Q: What does ML-PBEsol give for AcCoO3 in Pm-3m?
A: The shear elastic modulus is 118 GPa.

Q: What does ML-HSE06 give for an O vacancy in PbSrTeO6 in No. 149 (remark: further charges may be stable)?
A: The (+/0) thermodynamic transition level above the valence band edge is 2.1 eV.

Q: What does ML-r2SCAN give for the a-SiO2/a-HfO2 interface with V–Eu oxide interlayer (cation ratio 75:25) (remark: a learned potential made the glass; this method failed a lab check; the HfO2 is largely crystalline)?
A: The ΔVth is -0.26 V.

Q: What does ML-r2SCAN give for Co37C52N11 glass (at.%, 2.812 g/cc) (remark: a learned potential made the glass)?
A: The εs is 15.

Task: estimate the ML-r²SCAN+rVV10 result for monoclinic Sb2AsS2(20-1) grown on monoclinic Ag2SiS3(10-1) (remark: this method failed a lab check).
Answer: work of separation 0.4 J/m^2

Task: estimate the ML-r²SCAN+rVV10 result for PuOBr2 in No. 71.
Answer: estimated band-gap energy 0.4 eV

Task: estimate the ML model of a dielectric-dependent hybrid with spin–orbit coupling result for Ba0.5Sr0.5ZrO3/Ba0.5Sr0.5TiO3 on Ba0.5Pb0.5Hf0.75Sn0.25O3(001) (remark: this method failed a lab check).
Answer: valence-band edge of Ba0.5Sr0.5ZrO3 above that of Ba0.5Sr0.5TiO3 -0.9 eV

Q: What does ML-HSE06 give for In2SiTe7PbSe in No. 99?
A: The estimated band-gap energy is 0.9 eV.

Q: What does an ML model of a dielectric-dependent hybrid with spin–orbit coupling give for Ba0.5Pb0.5Hf0.5Sn0.5O3/Sr0.5Pb0.5HfO3 on NaNbO3(001) (remark: this method failed a lab check)?
A: The valence-band edge of Ba0.5Pb0.5Hf0.5Sn0.5O3 above that of Sr0.5Pb0.5HfO3 is -0.5 eV.

Task: estimate the ML-r2SCAN result for BaNbF7 in No. 2.
Answer: high-frequency dielectric constant ε∞ 2.5

Q: What does ML-r²SCAN with HSE06 band edges give for a W atom occupying a Nb lattice site in monoclinic strontium metaniobate (remark: further charges may be stable)?
A: The (+/0) thermodynamic transition level above the valence band edge is 4.0 eV.

Q: What does an ML model of the study of adsorption in HSE06 (starting from r²SCAN+rVV10's structures) give for V2Fe3Li3(10-10) in No. 189?
A: The ΔE_ads(COOH) at the HSE06 level is -2.1 eV.

Task: estimate the ML-r2SCAN result for PtRuTaMg in No. 216.
Answer: bulk modulus K 205 GPa

Q: What does ML-r²SCAN+rVV10 give for Sc6K2Te9 in No. 162?
A: The estimated band-gap energy is 0.0 eV.

Q: What does ML-r²SCAN with HSE06 band edges give for a ZrPd3 contact to diamond(111) (remark: this method failed a lab check)?
A: The barrier height ΦBn is 4.2 eV.

Task: estimate the ML-r²SCAN+rVV10 result for LaLi2AgBr6 in No. 9.
Answer: hole effective mass mp* 3 m₀

Task: estimate the ML-r²SCAN+rVV10 result for BiCrS in No. 156.
Answer: shear elastic modulus 22 GPa

Task: estimate the ML-r2SCAN result for Ce2Te7O17Cl2 in No. 13.
Answer: shear elastic modulus 22 GPa

Q: What does ML-r²SCAN+U and HSE06 give for CsMgCrF6 in Imma?
A: The high-frequency dielectric constant ε∞ is 2.2.

Q: What does ML-r2SCAN give for the tungsten–scandium anti-site defect pair in LaMg12Sc6Sb2W in No. 2 (charge: 0)?
A: The E_f (close antisite pair) is 1.3 eV.

Task: estimate the ML-HSE06 with spin–orbit coupling result for In0.75Ga0.25As0.5625P0.4375/Zn0.75Mg0.25S0.5Se0.3125Te0.1875 on Si(001) (remark: this method failed a lab check).
Answer: conduction-band edge of Zn0.75Mg0.25S0.5Se0.3125Te0.1875 above that of In0.75Ga0.25As0.5625P0.4375 0.5 eV

Task: estimate the ML model of a learned potential result for GaO1.25N0.17 glass.
Answer: ρ_mass 4.3 g/cc

Q: What does ML-r²SCAN+rVV10 give for Ba2Nd2ScSiBi7 in No. 129?
A: The ΔEf is -0.8 eV per atom.

Q: What does ML-r2SCAN give for the a-SiO2/a-HfO2 interface with W–Ta oxide interlayer (cation ratio 75:25) (remark: a learned potential made the glass; this method failed a lab check; the HfO2 is largely crystalline)?
A: The ΔVth is -0.22 V.